Crystal; Space group; Case; Functional; Phonon thermal conductivity of the isotopically pure crystal [W/(m·K)]
CsHoMgSe3; Cmcm; T/K = 300; ML-r2SCAN+rVV10; 1.61
MgSb2; P4_32_12; T/K = 300; ML-r2SCAN; 4.3
NaAgAl2F8; P2_1/m; T/K = 300; ML-r2SCAN; 1.81
Mg3V4NiSe8; C2; T/K = 300; ML-r2SCAN+rVV10; 4.8